Within ML-r²SCAN, tetragonal W-Mn compound WMn5 in P4/mmm is found to have a density of states at the Fermi energy of 0.651 per eV per atom. Within ML-r²SCAN, orthorhombic Sr2AgSi3 (strontium silver silicide) in Imm2 is found to have a density of states at the Fermi energy of 0.263 per eV per atom. Ca3Hf2Mg3Co19Ir in Imm2 was studied in ML-r²SCAN, where its density of states at the Fermi energy equals 0.76 per eV per atom. Sc4CoSi6AsPd3 in P21/c was studied in ML-r²SCAN, where its density of states at the Fermi energy equals 0.299 per eV per atom. monoclinic Ba-Pd-Au compound Ba2PdAu in P21/m was studied in ML-r²SCAN, where its density of states at the Fermi energy equals 0.584 per eV per atom. Within ML-r²SCAN, orthorhombic Ni-Ir compound Ni3Ir in Imm2 is found to have a density of states at the Fermi energy of 1.20 per eV per atom. Within ML-r²SCAN+rVV10, monoclinic PdSnSe4 (palladium tin selenide) in P2/m is found to have a density of states at the Fermi energy of 0.099 per eV per atom. Within ML-r²SCAN, triclinic Sr2Mg3Sc2Ta3Ag2 in P1 is found to have a density of states at the Fermi energy of 0.694 per eV per atom. cubic Sr-Mg compound Sr8Mg7 in P213 was studied in ML-r²SCAN, where its density of states at the Fermi energy equals 0.82 per eV per atom. monoclinic La-Co-In compound La11Co5In in C2/m was studied in ML-r²SCAN, where its density of states at the Fermi energy equals 0.77 per eV per atom. Within ML-r²SCAN+rVV10, monoclinic NbZn6Te3Se4 in Cm is found to have a density of states at the Fermi energy of 0.130 per eV per atom. orthorhombic S3Cu4Pd in Pmmm was studied in ML-r²SCAN, where its density of states at the Fermi energy equals 0.474 per eV per atom.